Surrogate-model predictions

Crystal, Symmetry, System, Theory, Result
α-Al2O3, R-3c, Mg on Al's site next to Re on Al's site, ML-estimated HSE06, binding energy (positive if they attract) (Mg_Al(-1) + Re_Al(-2) → Mg_Al–Re_Al(-3)) -0.74 eV
bixbyite indium sesquioxide, #206, substitutional Si on the In site adjacent to Fe in an interstitial position, ML-estimated HSE06, binding energy (positive if they attract) (Fermi level at mid-gap) 0.23 eV
2H-molybdenum(IV) sulfide, #194, substitutional C on the S site adjacent to substitutional Li on the Mo site, ML-estimated HSE06, binding energy (positive if they attract) (Fermi level at the valence band's top) 1.93 eV
rutile tin(IV) oxide, -, substitutional Ca on the Sn site adjacent to substitutional Mg on the Sn site, ML-HSE06, binding energy (positive if they attract) (between neutral defects) 1.79 eV
hexagonal lanthanum(III) oxide, -, substitutional W on the La site adjacent to Be in an interstitial position, surrogate HSE06, binding energy (positive if they attract) (W_La(+3) + Be_i(+2) → W_La–Be_i(+5)) -0.18 eV
diamond cubic Si, Fd-3m, H on Si's site next to Zn on Si's site, ML-estimated HSE06, binding energy (positive if they attract) (Fermi level at the conduction band's bottom) 0.22 eV
zinc-blende gallium(III) antimonide, #216, substitutional Ge on the Ga site adjacent to substitutional Te on the Sb site, ML-predicted HSE06, binding energy (positive if they attract) (Ge_Ga(+1) + Te_Sb(+1) + 2 e⁻ → Ge_Ga–Te_Sb(0)) 0.09 eV
diamond-cubic germanium, #227, substitutional Cl impurity adjacent to a substitutional P impurity, ML-HSE06, binding energy (positive if they attract) (Fermi level at mid-gap) 0.84 eV
alpha-gallium mononitride, -, substitutional Cd on the Ga site adjacent to substitutional Hf on the Ga site, ML-estimated HSE06, binding energy (positive if they attract) (Cd_Ga(-1) + Hf_Ga(+1) → Cd_Ga–Hf_Ga(0)) 0.56 eV
wurtzite AlN, P63mc, vacancy of N next to a vacancy of N, estimated HSE06, binding energy (positive if they attract) (v_N(+1) + v_N(+2) → v_N–v_N(+3)) -0.72 eV
rutile GeO2, P42/mnm, Mn on Ge's site next to Si on Ge's site, ML-predicted HSE06, binding energy (positive if they attract) (Mn_Ge(+2) + Si_Ge(0) → Mn_Ge–Si_Ge(+2)) 0.14 eV
anatase TiO2, I41/amd, Sn on Ti's site next to interstitial Fe, ML-HSE06, binding energy (positive if they attract) (between neutral defects) -0.03 eV
hafnium zirconate, #7, "substitutional Sb on the Zr site adjacent to a Hf-site vacancy, an ordered alloy", surrogate HSE06, binding energy (positive if they attract) (between neutral defects) 3.19 eV
HfO2, Pca21, B on Hf's site next to Fe on Hf's site, ML-estimated HSE06, binding energy (positive if they attract) (B_Hf(+2) + Fe_Hf(+1) → B_Hf–Fe_Hf(+3)) 0.31 eV
zinc-blende InP, F-43m, As on In's site next to interstitial Cr, ML-estimated HSE06, binding energy (positive if they attract) (As_In(+1) + Cr_i(+1) → As_In–Cr_i(+2)) 0.46 eV
h-boron nitride, -, substitutional Al on the B site adjacent to O in an interstitial position, ML-predicted HSE06, binding energy (positive if they attract) (between neutral defects) 0.91 eV
low quartz (silicon(IV) oxide), -, Si-site vacancy adjacent to K in an interstitial position, ML-predicted HSE06, binding energy (positive if they attract) (Fermi level at mid-gap) 3.82 eV
beta-trisilicon tetranitride, #176, substitutional Zn on the Si site adjacent to substitutional Zr on the Si site, ML-estimated HSE06, binding energy (positive if they attract) (between neutral defects) 0.41 eV
baddeleyite (zirconium oxide), -, substitutional W on the Zr site adjacent to K in an interstitial position, surrogate HSE06, binding energy (positive if they attract) (Fermi level at the host's own trapped hole's level) -0.11 eV
3C-carborundum, #216, Si-on-C antisite adjacent to Na in an interstitial position, ML-predicted HSE06, binding energy (positive if they attract) (Fermi level at the conduction band's bottom) 0.29 eV
beta-gallia, #12, substitutional Cl on the O site adjacent to substitutional Li on the Ga site, surrogate HSE06, binding energy (positive if they attract) (Fermi level at the host's own trapped hole's level) 0.79 eV
zinc-blende gallium monoarsenide, #216, substitutional Hf on the Ga site adjacent to substitutional Sn on the Ga site, surrogate HSE06, binding energy (positive if they attract) (Hf_Ga(+1) + Sn_Ga(+1) + 2 e⁻ → Hf_Ga–Sn_Ga(0)) -0.26 eV
tetragonal SrTiO3, I4/mcm, Sc on Ti's site next to Y on Ti's site, ML-predicted HSE06, binding energy (positive if they attract) (Sc_Ti(-1) + Y_Ti(-1) + h⁺ → Sc_Ti–Y_Ti(-1)) -0.01 eV
fluorite calcium difluoride, -, substitutional O on the F site adjacent to substitutional Sn on the Ca site, ML-predicted HSE06, binding energy (positive if they attract) (O_F(-1) + Sn_Ca(0) → O_F–Sn_Ca(-1)) 0.68 eV
2H-tungsten(IV) sulfide, #194, substitutional Fe on the W site adjacent to substitutional N on the S site, ML-estimated HSE06, binding energy (positive if they attract) (Fe_W(0) + N_S(-1) → Fe_W–N_S(-1)) 0.03 eV
zinc-blende gallium monophosphide, -, substitutional Cd on the Ga site adjacent to substitutional Ti on the Ga site, surrogate HSE06, binding energy (positive if they attract) (Cd_Ga(-1) + Ti_Ga(+1) → Cd_Ga–Ti_Ga(0)) 0.47 eV
alpha-tin(II) oxide, #129, substitutional Be on the Sn site adjacent to substitutional N on the O site, surrogate HSE06, binding energy (positive if they attract) (between neutral defects) 0.44 eV
indium gallium zinc oxide, #10, "In-site vacancy adjacent to K in an interstitial position, an ordered alloy", ML-HSE06, binding energy (positive if they attract) (between neutral defects) 3.28 eV
zinc-blende ZnSe, -, substitutional Nb on the Zn site adjacent to H in an interstitial position, ML-predicted HSE06, binding energy (positive if they attract) (Fermi level at the conduction band's bottom) 0.4 eV
carbon, #227, substitutional Co impurity adjacent to a substitutional Ga impurity, ML-predicted HSE06, binding energy (positive if they attract) (Co_C(+1) + Ga_C(-1) → Co_C–Ga_C(0)) 2.2 eV
cubic Y2O3, Ia-3, interstitial Co next to interstitial O, estimated HSE06, binding energy (positive if they attract) (Fermi level at mid-gap) 1.08 eV